- Sc$_2$Mg$_5$Al (Cmcm): ML-DFT (r2SCAN) plasma frequency 3.40 eV
- AgTe$_4$Pd$_{15}$Rh$_5$Au$_3$ (Cm): ML-DFT (r2SCAN) plasma frequency 2.83 eV
- CaNi4As2 (P42/mnm): ML-DFT (r2SCAN) plasma frequency 3.11 eV
- Na6NiP4 (P63mc): ML-r2SCAN+rVV10 plasma frequency 1.51 eV